Estimated by a model fitted to DFT

Q: What does surrogate HSE06 give for the nearest-neighbour configuration of an extra N atom between lattice sites and the Sn-on-Hf substitution in monoclinic HfO2 in P21/c (remark: shallow levels aren't counted)?
A: The location of ε(-1/-3) above the valence band edge is 3.67 eV.

Task: estimate the surrogate HSE06 result for the 1NN complex of the Nb-on-Si substitution with N on the Si sublattice in beta-Si3N4 in P63/m (remark: shallow levels aren't counted).
Answer: transition level for +1/0 relative to the VBM 1.51 eV

Task: estimate the ML-HSE06 result for substitutional Lu on the Si sublattice paired with P substituting for Si in alpha-quartz SiO2 in P3221 (remark: shallow levels aren't counted).
Answer: 0/-2 thermodynamic level (from VBM) 6.63 eV

Task: estimate the ML-estimated HSE06 result for O substituting for N next to Sn replacing an Al atom in wurtzite AlN (remark: shallow levels aren't counted).
Answer: +2/0 level, VBM-referenced 3.08 eV

Q: What does ML-estimated HSE06 give for the C-on-O substitution paired with an empty Ce lattice site at nearest-neighbour distance in ceria (CeO2) in Fm-3m (remark: shallow levels aren't counted)?
A: The ε(-2/-4) − E_V is 3.32 eV.

Task: estimate the ML-predicted HSE06 result for an yttrium vacancy beside a lutetium atom occupying an yttrium site in bixbyite Y2O3 (remark: shallow levels aren't counted).
Answer: 0/-3 level, VBM-referenced 1.84 eV

Q: What does ML-estimated HSE06 give for a single Sb atom replacing Zr directly beside substitutional Cl on the O site in m-ZrO2 (remark: shallow levels aren't counted)?
A: The +4/+2 level, VBM-referenced is 0.24 eV.

Q: What does surrogate HSE06 give for Ti at an Al site beside N replacing an O atom in rhombohedral LaAlO3 (remark: shallow levels aren't counted)?
A: The ε(+1/0) referenced to the valence band edge is 1.58 eV.